Machine-learning estimates.

crystal; symmetry; theory; remark; result
Sb3AsSe3; R-3m; ML-r2SCAN+rVV10; -; daylight through a 10 nm film 9.7 %
Fe4CrZrSi4; No. 71; ML-DFT (r2SCAN); -; Debye temperature 567 K
Fe2MgCe; No. 225; ML-DFT (r2SCAN); -; interband ε2 (1 eV) 40.8
AlIr2Ge; No. 4; ML-DFT (r2SCAN); -; cohesive energy 5.94 eV/atom
Zn5Pt6Ge; No. 71; ML-DFT (r2SCAN); -; interband ε2 (0.75 eV) 24.8
Dy2Se2S; No. 7; ML-r2SCAN+rVV10 shifted to the HSE06 gap; -; direct absorption at 589 nm 0.1 per μm
SrAg2HfSe4; R-3m; ML-r2SCAN+rVV10 and r2SCAN; -; strongest infrared line's intensity 949 km/mol
Cu2Al2Li2SiSe7; No. 122; ML-r2SCAN+rVV10; -; mean phonon frequency 206 cm-1
HfZrMnO6; No. 102; ML-r2SCAN+U; -; magnon bandwidth 6.0 meV
Nb2Ca7GeO14; No. 8; ML-DFT (r2SCAN); -; hydrostatic bulk modulus 117 GPa
La12Si14Ge5I14; No. 2; ML-r2SCANh, of the electrons alone, at long wavelengths; -; birefringence 0.511
PHF4; P21/c; ML-r2SCAN+rVV10; -; electron density of states mass 3.5 m_e
AlGaV6; No. 38; ML-DFT (r2SCAN); -; reflectance (550 nm) 54.5 %
Ga3AlLa4Te4O24; No. 7; ML-r2SCAN shifted to the HSE06 gap; -; predicted onset above band gap 0.478 eV
CoLu2Si2; No. 12; ML-DFT (r2SCAN); -; states at the Fermi level 0.452 per eV per atom
Cu5Tb3GeP3Se11; No. 2; ML-DFT (r2SCAN); 4f levels left out; gap slope with pressure -11 meV/GPa